Approximate values: calculated results with some random noise added.

For Si₀.₅Ge₀.₅ on Ge(001) with a substitutional Be impurity (Ge or Si site) at the interface (2D concentration of 1.55×10¹⁴ atoms per cm²) (remark: the alloy is an ordered stand-in), the approximate r2SCAN segregation energy (from the interior of Ge) is 0.02 eV.
For reference, the approximate HSE06 segregation energy (from the interior of GaSb) for the InAs/GaSb(001) heterostructure with an interfacial Ga atom replaced by Ge (2D concentration of 1.33×10¹⁴ atoms per cm²) is about -0.01 eV.
Within the approximate r2SCAN approximation, the segregation energy (from the interior of Si0.75Ge0.25) for Al in place of Ge or Si at the interface of Si0.75Ge0.25 on Si(110) (0.6×10¹⁴ per cm²) (remark: the alloy is an ordered stand-in) takes the value 0.03 eV.
Entry for Si₀.₅Ge₀.₅ on Ge(001) with a substitutional C impurity (Ge or Si site) at the interface (2D concentration of 1.55×10¹⁴ atoms per cm²) (remark: the alloy is an ordered stand-in): approximate r2SCAN segregation energy (from the interior of Si0.5Ge0.5) = about -0.1 eV.
Checked the approximate r2SCAN segregation energy (from the interior of Si) for GaP on Si(001) with Sb incorporated on Si sites at the interface (2D concentration of 1.69×10¹⁴ atoms per cm²) and got about 0.09 eV.
